Estimates for ideal, clean interfaces

| Compound | Method | Remark | W_sep [J/m2] |
|---|---|---|---|
| Pb(001) in contact with Zr-terminated orthorhombic perovskite-structured SrZrO₃(010) | ML-estimated r2SCAN+rVV10 | this method failed a lab check: a work of adhesion's change between two substrates | 0.61 |
| Nb₃Au(100) on SrSn₂As₂(0001) | ML-estimated r2SCAN+rVV10 | - | 2.08 |
| Co(0001) in contact with TaN-terminated ε-Fe2N-structured Ta₂N(101̄1) | ML-estimated r2SCAN+rVV10 | this method has passed no lab check, and failed one on pairs that react | 3.18 |
| Imma BaAg2(011) on P-3m1 Sc2C(10-10) | ML-estimated r2SCAN+rVV10 | - | 1.48 |
| Cu(111) in contact with valentinite-structured Sb₂O₃(100) | ML-estimated r2SCAN+rVV10 | this method failed a lab check: a work of adhesion's change between two substrates | 0.49 |
| VIr₃(100) on Bi₂TeO₅(100) | ML-estimated r2SCAN+rVV10 | this method failed a lab check: work of separation | 2.38 |
| Nb₃Se₄(101̄0) on Ta₂N(101̄0) | ML-estimated r2SCAN+rVV10 | - | 1.98 |
| Ru(101̄0) on Rh(100) | ML-estimated r2SCAN+rVV10 | - | 5.6 |
| Ir₃Ge₇(110) on Al(110) | ML-estimated r2SCAN+rVV10 | - | 2.3 |
| V₃B₄(001) on ZrSi₂(001) | ML-estimated r2SCAN+rVV10 | - | 4.31 |
| P42/mnm MoO2(101) on P63/mmc Co(10-10) | ML-estimated r2SCAN+rVV10 | - | 2.16 |
| W₂B(001) on TlInS₂(101̄2) | ML-estimated r2SCAN+rVV10 | this method failed a lab check: work of separation | 2.68 |
| PrHg(100) on MoN(101̄0) | ML-estimated r2SCAN+rVV10 | - | 3.18 |
| CuAl₂(101) on KLuS₂(101̄4) | ML-estimated r2SCAN+rVV10 | this method failed a lab check: work of separation | 0.66 |
| MgB₇(011) on MgH₂(110) | ML-estimated r2SCAN+rVV10 | - | 2 |
| P21/c Pd7Se2(001) on Im-3m Mo(110) | ML-estimated r2SCAN+rVV10 | - | 3.73 |
| Hf₃Ge₂(110) on Al₂TiO₅(010) | ML-estimated r2SCAN+rVV10 | this method failed a lab check: work of separation | 2.54 |
| Fm-3m Co(100) on P3221 SiO2(01-11) | ML-estimated r2SCAN+rVV10 | this method failed a lab check: work of separation | 1.7 |
| Cmcm ZrSi2(001) on Pnma HfSi(001) | ML-estimated r2SCAN+rVV10 | - | 2.38 |
| LaPd₃(110) on PbF₂(111) | ML-estimated r2SCAN+rVV10 | this method failed a lab check: work of separation | 1.45 |
| Fm-3m ZrB12(100) on P63/mmc Tc(10-10) | ML-estimated r2SCAN+rVV10 | - | 4.65 |
| R-3m TlBiTe2(0001) on R-3 ZnTiO3(0001) | ML-estimated r2SCAN+rVV10 | - | 0.37 |
| P63/m Nb3Se4(10-10) on Pm-3m CsBr(110) | ML-estimated r2SCAN+rVV10 | this method failed a lab check: work of separation | 0.7 |
| TaO₂(100) on BeAl₂O₄(101) | ML-estimated r2SCAN+rVV10 | this method failed a lab check: work of separation | 2.32 |